Crystal, Functional, Remark, Interface separation energy [J/m2]
"orthorhombic InVO₄(010) grown on monoclinic Cu₂SiS₃(010), coincidence cell 2", ML-r2SCAN+rVV10, this method failed a lab check, 1.03
Fm-3m KBr(110) on Fm-3m Co(111), ML-r2SCAN+rVV10, this method failed a lab check, 0.67
cubic YPt₂(110) grown on trigonal Ta₂C(0001), ML-r2SCAN+rVV10, this method failed a lab check, 4.30
hexagonal Ru(0001) grown on hexagonal WSe₂(0001), ML-r2SCAN+rVV10, this method failed a lab check, 1.28